Fe(110) on top of olivine-structured BeAl$_{2}$O$_{4}$(100) by ML-r²SCAN+rVV10 (remark: this method failed a lab check) => work of interfacial separation per unit area 1.96 J/m2
La-Pt-Ga compound La$_{4}$Pt$_{2}$Ga$_{3}$ in C2/m, monoclinic by ML-DFT-r2SCAN => compression modulus 65 GPa
SrMgNi2O4 in P4/m by ML-r²SCAN+U => E$_{form}$ -2.00 eV/atom
Ca$_{8}$SbBr$_{10}$N in Cmmm, orthorhombic by ML-r²SCAN+rVV10 => predicted E$_{gap}$ 2.10 eV
Pt(100)/arsenene monolayer junction by ML-r²SCAN+rVV10 with HSE06 band edges (remark: this method failed a lab check) => n-SBH 0.92 eV
NbC/Si(110) Schottky junction by ML-DFT-r2SCAN => interfacial energy 0.70 J/m2
Sn-Ir-Pt-Rh compound Sn$_{6}$Ir$_{2}$PtRh$_{3}$ in Cmcm, orthorhombic, (170) facet by ML-DFT-r2SCAN => electron work function 4.56 eV
Rb$_{6}$PbSe$_{4}$ (rubidium lead selenide) in P6$_{3}$mc, hexagonal, (11$\bar{2}$0) facet by ML-r²SCAN+rVV10 => VBM depth below vacuum 2.77 eV
Na$_{3}$Sr$_{2}$B$_{6}$O$_{12}$F in P6$_{3}$/m, hexagonal by ML-DFT-r2SCAN (remark: without LO-TO splitting) => highest phonon wavenumber at q = 0 (without LO–TO splitting) 1508 1/cm
Hf$_{5}$Bi$_{2}$N$_{3}$ (hafnium bismuth nitride) in R3m, rhombohedral by ML-DFT-r2SCAN => compression modulus 133 GPa
amorphous Cr51Al46Zr3 by ML-DFT-r2SCAN (remark: a learned potential made the glass) => energy of formation from the elements 0.12 eV/atom
Sr3Cr4Fe4Co2O18 in P21/c by ML-r²SCAN+U and HSE06 => static ε$_{r}$ 15.6
SrO(100)/Si(111) interface by ML-r²SCAN+rVV10 with HSE06 band edges => VBO (film − the substrate) -3.03 eV
P6/mmm SrAg5(10-10) on P-62m CaAgP(10-10) by ML-r²SCAN+rVV10 with HSE06 band edges (remark: this method failed a lab check) => n-SBH 0.17 eV
NaNO$_{3}$(10$\bar{1}$4) deposited on BaSnO$_{3}$(100) by ML-r²SCAN+rVV10 (remark: this method failed a lab check) => interface separation energy 0.69 J/m2
La$_{5}$AsS$_{4}$ in I4/mmm, tetragonal by ML-DFT-r2SCAN => unscreened plasma frequency 4.79 eV
Cs$_{3}$BiSe$_{4}$ (cesium bismuth selenide) in P2$_{1}$2$_{1}$2$_{1}$, orthorhombic, antisite cesium on the selenium sublattice (Cs$_{\mathrm{Se}}$) by ML-r²SCAN+rVV10 with HSE06 band edges (remark: further charges may be stable) => (0/1-) CTL above the VBM 1.38 eV
WO2 in P63/mmc, (10-12) surface by ML-r²SCAN+D4 => VBM depth below vacuum 4.93 eV
Li2BiSbTe4 in P2/m, neutral Te vacancy, Te-rich by ML-r²SCAN+rVV10 => formation enthalpy 1.75 eV
TlTbW2O8 in C2/c by ML-DFT-r2SCAN => r2SCAN-calculated ε$_{inf}$ 4.68
Zr$_{4}$SiSe$_{5}$ in C2/m, monoclinic by ML-r²SCAN+rVV10 => shear modulus of elasticity 44.7 GPa
Mo(110) on WO3(−101) (monoclinic tungsten trioxide structure) by ML-r²SCAN+rVV10 with HSE06 band edges => n-SBH -0.07 eV
BaLaSmCuO$_{5}$ in Cmmm, orthorhombic by ML-r²SCAN+rVV10 => effective mass of holes 0.81 m₀
C14H20N2O4 in C2/c by ML-DFT-HSE06 => predicted E$_{gap}$ 4.33 eV